Compound  Space group  Theory  Result
YMn6Ga3Ni3  P6/mmm  ML-r²SCAN  normalized volume derivative of the magnetic moment, (V/M)(dM/dV) 0.78
ZrCo2S5  I4/mmm  ML-r²SCAN  abs((N_↑ − N_↓)/(N_↑ + N_↓)) at EF 4.0 %
YAlNi8Ag6O24  Im-3  ML-r²SCAN+U  negative ratio of transverse to axial strain 0.307
Zn3Te2Se  Cc  ML-r²SCAN+rVV10 and r²SCAN  largest longitudinal component of the piezoelectric stress tensor in any direction 0.02 C/m2